# Learned estimates of DFT results for materials that may not exist

Formula & Method & Remark & Effective work function [eV] \\
\hline
TlGa on amorphous Al2O3 & ML-r2SCAN meta-GGA & a learned potential made the glass; this method failed a lab check & 3.84 \\
CoPb–a-ZrO$_{2}$ interface, with 7 O/nm² at the interface & ML-r2SCAN meta-GGA & a learned potential made the glass; this method failed a lab check & 4.78 \\
MoAu–a-HfO$_{2}$ interface & ML-r2SCAN meta-GGA & a learned potential made the glass; this method failed a lab check & 4.35 \\
Ba3Ti on amorphous HfO2 & ML-r2SCAN meta-GGA & a learned potential made the glass; this method failed a lab check & 3.26 \\
Pb$_{3}$Nb–a-HfO$_{2}$ interface & ML-r2SCAN meta-GGA & a learned potential made the glass; this method failed a lab check & 4.13 \\
Os3Ba on amorphous SiO2 & ML-r2SCAN meta-GGA & a learned potential made the glass; this method failed a lab check & 2.92 \\
IrSb–a-HfO$_{2}$ interface, with 2 O/nm² at the interface & ML-r2SCAN meta-GGA & a learned potential made the glass; this method failed a lab check & 5.08 \\
crystalline Ta3ZrN4 on amorphous ZrO2 & ML-r2SCAN meta-GGA & a learned potential made the glass; this method failed a lab check & 4.26 \\
AlHf–a-HfO$_{2}$ interface, with 2 O/nm² at the interface & ML-r2SCAN meta-GGA & a learned potential made the glass; this method failed a lab check & 3.62 \\
crystalline WAlN$_{2}$–a-ZrO$_{2}$ interface, with 4.5 O/nm² at the interface & ML-r2SCAN meta-GGA & a learned potential made the glass; this method failed a lab check & 4.10 \\
Sc$_{3}$Cu–a-Al$_{2}$O$_{3}$ interface & ML-r2SCAN meta-GGA & a learned potential made the glass; this method failed a lab check & 3.46 \\
Nb3Ca on amorphous HfO2 & ML-r2SCAN meta-GGA & a learned potential made the glass; this method failed a lab check & 3.26 \\
crystalline Cr$_{3}$W–a-HfO$_{2}$ interface & ML-r2SCAN meta-GGA & a learned potential made the glass; this method failed a lab check & 3.98 \\
WZr–a-ZrO$_{2}$ interface & ML-r2SCAN meta-GGA & a learned potential made the glass; this method failed a lab check & 3.73 \\
crystalline TaPtN$_{2}$–a-ZrO$_{2}$ interface, with 4.5 O/nm² at the interface & ML-r2SCAN meta-GGA & a learned potential made the glass; this method failed a lab check & 4.77 \\
crystalline NiRh–a-HfSiO$_{4}$ interface, with 2 O/nm² at the interface & ML-r2SCAN meta-GGA & a learned potential made the glass; this method failed a lab check & 5.37 \\